Estimates, from a fitted model

Columns: ML-estimated linear thermal expansivity [10⁻⁶ K⁻¹]; ML-estimated Debye temperature [K]; ML-estimated thermal conductivity [W/m·K]; ML-estimated average volume per atom [Å³]; ML-estimated bulk modulus [GPa]
RbCrGe3Se2S6 14 210 0.90 25 24
PdCu2Sn0.41Ge1.59 17 274 29.5 15.0 120
Pr4ZrTe2W2O20 7.8 380 1.51 13.6 120
Ni3As 14 327 13.5 11.7 180
In0.5Cu2Sn0.5 18 289 63 15.1 100
FeHSe2 17 206 4.94 19.2 26
KSmS2O8 19 360 1.93 13.3 52
NdTbV2O8 4.6 399 6.0 14.0 120